ScCo on amorphous HfO2 by ML-r²SCAN (remark: a learned potential made the glass; this method failed a lab check) → effective work function 3.46 eV